Values estimated by a neural network for real and hypothetical materials (not simulated directly)

a gallium arsenide/InAs1−xPx (x = 0.9375) heterostructure grown on GaAs(001) was studied in ML-HSE06 + SOC (remark: this method failed a lab check), where its electron barrier from the first layer into the second equals -0.2 eV.

K2Ti(IO3)6 (R-3, #148) was studied in ML-r2SCAN meta-GGA, where its static permittivity equals 19.

Mg and Ti on each other's sites in CaMgTi2O6 (C2/c) (charge: 0) was studied in ML-r2SCAN meta-GGA, where its energy to exchange two nearby atoms equals 1.3 eV.

Within ML-r2SCAN meta-GGA, RbZr4Ti10O21 (P2221, #17) is found to have an energy of formation of -3.2 eV per atom.

Within ML-r²SCAN with HSE06's shift, a-Al0.94La0.06O0.913N0.391 (remark: a learned potential made the glass; this method failed a lab check) is found to have an estimated Tauc gap of 4.9 eV.

O-terminated diamond(001) contacted by NiZn was studied in ML-r2SCAN meta-GGA, where its interface energy equals -1.9 J/m².

Within ML-r2SCAN meta-GGA, BeSc2GaHfN5 (P3m1, #156) is found to have a shear modulus of 114 GPa.

Within ML-r2SCAN meta-GGA, BaZn2Os (R-3m, #166) is found to have an estimated band gap of 0.0 eV.

Within ML-r2SCAN meta-GGA, BaCa3Ga8O16 (P-1) is found to have an electronic permittivity by r2SCAN of 3.3.

Within ML-r2SCAN meta-GGA, gallium nitride (0001) contacted by pentatitanium trisilicide is found to have an interface energy of 0.4 J/m².

NbGe2 on In2AsP(110) was studied in ML-r2SCAN meta-GGA, where its interface energy equals 1.1 J/m².

Within ML-r2SCAN meta-GGA, MgMn4Pd5 (Pmmm, #47) is found to have an estimated band gap of 0.0 eV.